A fitted model's guesses for materials that may not exist (not first-principles results)

ML-DFT (r2SCAN) run on Eu3Ce2O10 [C2/m, No. 12] finished: DOS at the Fermi level = 0.573 per eV per atom
ML-DFT (r2SCAN) run on Y3Ta5CoSiB9 [Pc, No. 7] finished: bulk resistivity times mean free path along the axis where the product is largest = 48.4 ×10⁻¹⁶ Ω m²
ML-hybrid DFT (HSE06) run on SrMgO2 (101) [Pnma, No. 62], from the bulk band edges finished: electron affinity (EA) = -0.35 eV
ML-DFT (r2SCAN) run on AgMgGaS3 [Cm, No. 8], T/K = 300 finished: κ_lat (c axis) = 1.93 W m⁻¹ K⁻¹